Estimates, from a fitted model

For each compound: ML-estimated bandgap [eV]; ML-estimated total thermal conductivity [W/(m K)]; ML-estimated bulk modulus [gigapascals]
FeNbTe2O8, 2.5 1.9 69
Cs2Ba4HfNb6O22, 3.4 1.2 92
K2Er4Ba2O9, 4.9 1.8 97
Sc1.85FeCoNi0.15O6, 1.7 5.0 191
Mn0.2Cd0.8Br2, 4.0 0.9 22.6
NbNaS3, 1.4 1.4 41.9
CoCr3K2I9Br4, 1.4 0.64 15.3
K3Al2SiAgO7, 4.4 1.4 65
TaCaNSe2 (Pnma), 1.1 2.0 71
Er4IBr3O4, 4.9 2.8 43.3
RbYbP2S6, 1.9 1.1 24.4
CuGaAsH2O5, 3.1 2.1 61
BiLaSbClO4, 2.2 1.4 72
ordered CuTe0.5Se1.5, 0.73 4.3 53
Fe3K7O8, 2.4 2.1 45.4
SrNd2CoO5, 2.2 1.9 127
SnAuAsO4, 2.6 2.0 48.7
Ga0.5NNd0.5O0.052, 2.7 4.3 157
Ge4Bi2B2I6O7, 2.1 1.3 21.6
Bi0.85Sb1.15Te3, 0.16 1.2 38.8
PbTa2Rb2Se11, 1.3 0.53 18.3
Y1.7Gd0.3O3, 5.7 6.0 145
Ba1.83La0.001SnO2.169, 1.2 2.5 48.2
Be2.9Mg0.1Sb2, 0.76 7.5 65
CuGa0.48Te2In0.52 (I-42d), 1.1 3.9 46.2
In0.25Ga0.75S, 2.3 2.8 36.0
Te0.8O0.2 (P3121), 0.75 1.4 21.8
AgBiSe0.8S0.582Zn0.018Te0.6, 0.41 0.28 49.0
Rb4MnSb2Cl12, 2.6 0.49 18.8
GdK3B2O6, 5.1 1.8 60
Pd2CoCrCa4O12, 1.0 2.3 116
BaP0.97Zr0.03S3, 4.0 1.1 29.5